# A fitted model's guesses for materials that may not exist (not calculations)

Task: estimate the ML-r²SCAN result for amorphous HfO2 covered by LaTl (remark: a learned potential made the glass).
Answer: unrelaxed work of separation 2.63 J/m²

Q: What does ML-r²SCAN give for amorphous Al2O3 covered by crystalline Zr3TaC4 (remark: a learned potential made the glass; this method failed a lab check)?
A: The effective work function of the metal on the dielectric is 4.02 eV.